Please note that all values here are machine-learned estimates of the indicated method's results, not actual calculations or measurements. Some random noise has been added.

For arsenic substituting for Si at the interface between Na and Si(001) (remark: an idealized interface), the surrogate r2SCAN interfacial segregation energy is -1.7 eV.
As for the palladium interstitial at the buried interface of Gd3Si5-covered Si(110) (remark: an idealized interface), the interface segregation energy (lowest-energy interface site minus semiconductor bulk site) with surrogate r2SCAN comes out at about -2.7 eV.
For one zinc atom in place of a host Si atom at the boundary between SiGe(001) and a film of IrO2 (rutile type) (remark: an idealized interface), the bulk-to-interface transfer energy (dopant energy at the best interface site minus that in the semiconductor) at the surrogate r2SCAN level of theory is -1.4 eV.
For the Pt_i defect at the interface of Ir2Si on Si(111) (remark: an idealized interface), the bulk-to-interface transfer energy (dopant energy at the best interface site minus that in the semiconductor) at the surrogate r2SCAN level of theory is -1.48 eV.
Estimated dopant segregation energy (positive if the dopant prefers the semiconductor interior to every interface site) for one sulfur atom in an interstitial position placed at the HfRh-on-Si(001) interface (remark: an idealized interface) (surrogate r2SCAN): -2.5 eV.
Evaluating the dopant segregation energy (positive if the dopant prefers the semiconductor interior to every interface site) for interstitial ruthenium at the Si(110) face beneath a layer of YZn3 (remark: an idealized interface) with surrogate r2SCAN gives -1.80 eV.
For a single silver interstitial in the interfacial region of Hf3Ge2/Ge(110) (remark: an idealized interface), we find the surrogate r2SCAN dopant segregation energy to be about -2.0 eV.
For germanium occupying one Si site at the interface between NbB2 and Si(110) (remark: an idealized interface), surrogate r2SCAN gives the segregation energy per atom (most stable interface position minus a position inside the semiconductor) as about 0.04 eV.
